Estimated by a model fitted to DFT

surrogate HSE06 predicts that the complex formed by an arsenic substitutional on oxygen and vanadium in an interstitial position in anatase titanium dioxide (remark: shallow levels aren't counted) has a (0/−1) level's depth below the conduction band minimum of 0.1 eV.
ML-estimated HSE06 predicts that Be substituting for Zr paired with Hf replacing an O atom in Hf0.5Zr0.5O2 in hafnia's polar orthorhombic form, with Hf and Zr in alternate (001) planes has a binding energy (positive if they attract) (Be_Zr(-2) + Hf_O(0) → Be_Zr–Hf_O(-2)) of 1.84 eV.
ML-HSE06 predicts that a nearest-neighbor pair of Ba replacing a Sn atom and B in place of one Sn atom in rutile SnO2 (remark: shallow levels aren't counted) has a location of ε(-1/-2) above the valence band edge of 1.73 eV.
estimated HSE06 predicts that the C_O-Li_i pair in α-quartz SiO2 (P3221) (remark: shallow levels aren't counted) has a transition level above valence band (+2/+1) of 1.26 eV.
ML-r2SCAN gives interstitial Cr diffusion in HfO2 (P21/c) (monoclinic, charge 0) a migration barrier of 2.5 eV.
surrogate HSE06 predicts that the Ga_S-Li_W complex in bulk 2H-WS2 (remark: shallow levels aren't counted) has a -1/-2 charge-state transition energy above the VBM of 1.15 eV.
ML-predicted r2SCAN gives the interstitial Nb atom, q = +1 in 3C-SiC a migration barrier of 1.77 eV.
ML-predicted HSE06 predicts that Cd on In's site next to interstitial Ni in zinc-blende InP (F-43m) has a binding energy associated with Cd_In(-1) + Ni_i(+1) → Cd_In–Ni_i(0) of 0.54 eV.
ML-estimated HSE06 gives B on Al's site next to C on Al's site in corundum (Al2O3) a neutral complex dissociation energy of 1.01 eV.
estimated HSE06 predicts that one Zr atom in place of a host Al atom with the As_O substitutional defect as its nearest neighbour in rhombohedral LaAlO3 (R-3c) has a binding energy associated with As_O(+7) + Zr_Al(+1) → As_O–Zr_Al(+8) of -1.02 eV.
surrogate HSE06 gives a nearest-neighbor pair of a Li_i interstitial and Si on the Ga site in wurtzite GaN (P63mc) a pair binding energy at total charge +2 of -0.5 eV.
surrogate HSE06 gives substitutional Re on the La site immediately neighbouring Al on the La sublattice in hexagonal La2O3 a binding energy evaluated at the conduction band's bottom of 0.06 eV.
ML-estimated r2SCAN predicts that the B_Ga–V_Ga complex in the -1 charge state in zinc-blende GaSb has a kinetic barrier to long-range diffusion of 2.12 eV.
estimated HSE06 gives a nearest-neighbor pair of a Na_i interstitial and interstitial F in zinc-blende ZnS (F-43m) a binding energy (positive if they attract) (F_i(-1) + Na_i(+1) → F_i–Na_i(0)) of 0.69 eV.
surrogate HSE06 gives interstitial Sn diffusion in YF3 (Pnma) (orthorhombic, charge +4) a migration barrier of 2.04 eV.
surrogate HSE06 predicts that a W atom occupying a Be site beside Ge on the Be site in wurtzite BeO (remark: shallow levels aren't counted) has a -2/-3 level relative to the VBM of 8.67 eV.